Machine-learning estimates, not calculations

{"formula": "polar orthorhombic HfO2", "case": "nearest-neighbor pair of magnesium at a hafnium site and a calcium atom occupying a hafnium site", "xc": "ML-predicted HSE06", "energy released by the reaction Ca_Hf(0) + Mg_Hf(0) → Ca_Hf–Mg_Hf(0) [eV]": 1.32}
{"formula": "4H-SiC", "sg": "P63mc", "case": "nearest-neighbour configuration of one N atom in place of a host Si atom and Sc occupying one Si site", "xc": "ML-HSE06", "binding energy evaluated at the conduction band's bottom [eV]": 0.29}